Calculated results with some random noise added

approximate HSE06 run on low quartz (SiO2), F occupying one O site immediately neighbouring a single F atom replacing O finished: location of ε(+2/0) above the valence band edge = 3.07 eV